Estimates, from a fitted model

For each compound: ML-estimated fundamental gap [eV]; ML-estimated volume per atom [Å³/atom]; ML-estimated thermal conductivity [W/m·K]
In0.8Ga0.2As0.97P0.03, 0.58, 27, 6.9
C<sub>6.8</sub>O<sub>10.2</sub>H<sub>13</sub>, 7.20, 9.3, 2.49
Cd<sub>6</sub>Sb<sub>5</sub>, 0.45, 29, 1.32
CuHg(CN)<sub>4</sub>, 3.89, 18.7, 2.29
Rb<sub>0.05</sub>Cs<sub>1.95</sub>Hg<sub>3</sub>Se<sub>4</sub> (Ibam, no. 72), 2.13, 32, 0.341
CuNiC<sub>4</sub>O<sub>4</sub>, 2.40, 14.9, 5.1
Cr(IO<sub>3</sub>)<sub>3</sub>, 2.32, 14.5, 1.78
InSeMn2S6, 1.68, 21, 1.66
SrAsBrN2, 3.29, 19.4, 2.19
Li3MoAs3, 0.77, 19.1, 2.96
Ba<sub>0.16</sub>Sr<sub>1.84</sub>ZnWO<sub>6</sub>, 3.65, 12.6, 2.41
Rb1.54Cu0.29Ti7.71O16, 2.88, 12.5, 2.18
In<sub>2</sub>CuNiO<sub>5</sub> (Immm, no. 71), 2.22, 11.3, 5.6
Cs<sub>3</sub>Tb<sub>1.85</sub>Sb<sub>0.15</sub>Br<sub>9</sub> (P-3m1, no. 164), 4.11, 37, 0.406
NdTlAg<sub>2</sub>O<sub>3</sub> (Pnma, no. 62), 2.35, 17.2, 0.88
RhIO, 1.36, 21, 6.7